## bismuth oxyiodide monolayer in contact with cobalt disilicide (111)
ML-r²SCAN+rVV10 results
ideal work of separation (unrelaxed): 0.28 J/m2

## GeAsSbSe glass (atomic ratio Ge:As:Sb:Se = 4:5:4:87)
ML-r²SCAN+D3 results
remark: a learned potential made the glass
energy of formation: 0.03 eV atom⁻¹

## cubic sodium fluoride (100)/cubic potassium bromide (110) heterojunction
ML-r²SCAN+rVV10 with HSE06 band edges results
valence band offset E_v(NaF) − E_v(KBr): -2.21 eV

## AgTeSeS glass (atomic ratio Ag:Te:Se:S = 30:42:22:6)
ML-DFT-r2SCAN results
remark: a learned potential made the glass
static dielectric constant: 30.6

## BaNi₂O₃ in Immm, C on the O site (C_O)
ML-DFT-HSE06 results
remark: further charges may be stable
donor level (0/+1) above E_v: 1.07 eV

## CaInRhO₄ in Pnma
ML-DFT-r2SCAN results
shear modulus: 72 GPa

## SiB:H glass (25 at.% Si, 37 at.% B and 38 at.% H, ρ = 1.889 g/cm³)
ML-r²SCAN+rVV10 results
remark: a learned potential made the glass
Young's modulus: 86 GPa

## AgCr(SO₄)₂ in C2/m
ML-r²SCAN+U results
hole effective mass: 6.9 m_0

## SrPd₄Zn₆ in P6̄m2, (202̄1)-oriented surface
ML-DFT-r2SCAN results
surface energy per unit area: 1.08 J/m2

## LiGeSe₂ in P1̄, As on the Se site (As_Se)
ML-r²SCAN with HSE06 band edges results
remark: further charges may be stable
acceptor ionization energy (-1/0): 0.85 eV

## Ba₃Si₆O₉N₄ in P3
ML-DFT-r2SCAN results
remark: without LO-TO splitting
highest Γ-point phonon frequency: 1120 1/cm

## CaGeSiO5 in C2/c
ML-r²SCANh results
high-frequency relative permittivity: 3.17

## Ba2IrPdN in P4/mmm
ML-r²SCAN+rVV10 results
formation enthalpy: -0.59 eV atom⁻¹

## Rb2ZnBr4 in Pnma, (121) surface
ML-r²SCAN+D4 results
surface energy per unit area: 0.19 J/m2

## NInSi in C2, (20-1) surface
an ML model of the study of adsorption in HSE06 (starting from r²SCAN's structures) results
HSE06-calculated nitrogen adsorption energy ΔE_N: 0.51 eV

## Rb8HI4F3 in R-3m
ML-r²SCAN+rVV10 results
estimated VBM–CBM gap: 3.80 eV

## Mg₃Pt₅Co₂ in P4/mbm
ML-DFT-r2SCAN results
estimated VBM–CBM gap: 0.00 eV

## Zn₃Si₂O₇ in P2₁/c, temperature: 300 K
ML-DFT-r2SCAN results
monoisotopic lattice thermal conductivity: 5.2 W m⁻¹ K⁻¹

## Na₃PO₂F₄ in Cc
ML-HSE06, on the structure from r²SCAN results
HSE06 electronic dielectric constant: 1.90

## Li₂In₂GaB₃S₈ in P1̄
ML-r²SCAN+rVV10 results
Tr(κ_L)/3 of the isotopically pure material at 300 K (BTE, r2SCAN functional): 0.68 W m⁻¹ K⁻¹

## SrTe2PbSe6 in C2/c
ML-r²SCAN+rVV10 results
hole effective mass: 0.71 m_0

## Y₂Ti₃O₉ in Pmc2₁, (010)-oriented surface
ML-DFT-r2SCAN results
surface energy per unit area: 1.18 J/m2

## amorphous Sc63Hf18La15Sr4 oxide
ML-r²SCAN+rVV10 results
remark: a learned potential made the glass
dens.: 5.46 g/cm³

## Y₄Ag₃F₁₈ in I4̄3m
ML-DFT-r2SCAN results
electron band mass: 15.0 m_0